Machine-learning estimates, not calculations

| compound | system | theory | binding energy (positive if they attract) (Fermi level at the conduction band's bottom) [eV] |
|---|---|---|---|
| cubic Sc2O3 | nearest-neighbour pair of the Mg_Sc substitutional defect and an empty Sc lattice site | ML-estimated HSE06 | -0.64 |